Surrogate-model predictions

[ML-predicted r2SCAN+rVV10] Nb3B2(100) [P4/mbm]/PdHg(101) [P4/mmm] junction: ideal work of separation = 2.9 J/m2